Estimated by a model fitted to DFT

* hexagonal Ni3N(0001) deposited on rhombohedral Pt3Te4(0001): ML-predicted r2SCAN+rVV10 interfacial work of separation 2.12 J/m²
* tetragonal TaTe4(110) deposited on cubic V3Ge(110): ML-predicted r2SCAN+rVV10 interfacial work of separation 3.55 J/m²
* cubic Ta3Al2C(100) deposited on orthorhombic Co2Si(100): ML-predicted r2SCAN+rVV10 interfacial work of separation 5.83 J/m²
* trigonal Sc2C(0001) deposited on orthorhombic ScGe2(010): ML-predicted r2SCAN+rVV10 interfacial work of separation 3.35 J/m²